ML-DFT (r2SCAN) predicts that a (021)-oriented monoclinic LaBi7Ti6O24 surface (C2, #5) has a surface energy γ of 0.96 J/m².
ML-r2SCAN+rVV10 gives the (310) surface of Ca2ScAlSe5 (Cmc21) a surface energy γ of 0.67 J/m².
ML-DFT (r2SCAN) predicts that a (001)-oriented orthorhombic Zn3PtO5 surface (Pmma, #51) has a surface energy γ of 1.02 J/m².
ML-DFT (r2SCAN) predicts that a (100)-oriented orthorhombic CaLaRu2O6 surface (Pmn21, #31) has a surface energy γ of 1.38 J/m².
ML-DFT (r2SCAN) gives a (110)-oriented cubic Gd2Pu2O7 surface (Fd-3m, #227) a surface energy γ of 1.15 J/m².
ML-DFT (r2SCAN) predicts that a (10-12)-oriented hexagonal Li3AlSe3 surface (P63/m, #176) has a surface energy γ of 0.34 J/m².
ML-r2SCAN+rVV10 gives a (001)-oriented tetragonal Mg3Mn5Cu6Te17 surface (I4/mmm, #139) a surface energy γ of 0.31 J/m².
ML-DFT (PBEsol) predicts that a (100)-oriented orthorhombic Sc2Nb3Mn9Ga surface (Imma, #74) has a surface energy γ of 2.79 J/m².